melt-quenched amorphous Ge₀.₀₃Sb₀.₃₇Se₀.₅₆S₀.₀₄ by ML-r²SCAN+rVV10 (remark: a learned potential made the glass) => modulus of elasticity 19.1 GPa
a-HfO₂ with a GaV metal gate, with 7 interfacial O atoms per nm² by ML-DFT (r2SCAN) (remark: a learned potential made the glass; this method failed a lab check) => effective workfunction Φ_eff 4.46 eV
W₃O₂S₄(10-11) surface (P-6m2), from the bulk band edges by ML-hybrid DFT (HSE06) => IP 5.43 eV
Zr₈Zn₁₈Mo₅Pt₁₅ (P4/mmm) by ML-r²SCAN, quasi-harmonic to first order => r2SCAN-calculated average linear thermal expansivity at T = 300 K 9.8 10⁻⁶/K
melt-quenched amorphous Ge₀.₀₇As₀.₃₂Sb₀.₀₃Se₀.₅₈ by an ML model of a learned potential => density ρ 4.24 g/cc
Y₄Fe₃B₁₅Ir₂ (P-3m1) by ML-DFT (LDA) => formation enthalpy -0.66 eV atom⁻¹
Ba₃SnS₅ (P2₁/m) by ML-DD-r²SCANH with spin-orbit coupling => estimated band gap 3.64 eV
SrGe₂P₂ (P4₂mc) by ML-DFT (r2SCAN) => ε_inf 10.5
interface of Al₀.₇₅Ga₀.₂₅As with Al₀.₂₅Ga₀.₇₅As (substrate: AlP(110)) by ML-HSE06 + SOC (remark: this method failed a lab check) => conduction band lineup (second layer measured from the first layer) 0.28 eV
Fm-3m Au(100) on Pmc21 InGaN2(010) [wurtzite (10-10)] by ML-r²SCAN+rVV10 (remark: this method failed a lab check) => work per unit area to separate the interface into two free surfaces 1.93 J m⁻²
a-Cu₀.₅₁Ti₀.₂₇Au₀.₁₄Si₀.₀₈ by ML-DFT (r2SCAN) (remark: a learned potential made the glass) => density ρ 8.88 g/cc
Pt₂Sn₃/AlP(001) Schottky contact by ML-r²SCAN with HSE06 band edges (remark: this method failed a lab check) => Φ_Bn 0.87 eV